crystal	space group	functional	formation energy per atom [eV per atom]
SnAgY	P6₃mc	ML-r2SCAN meta-GGA	-0.68
Zn₂AgMgSc₄	R3̄m	ML-r2SCAN meta-GGA	-0.27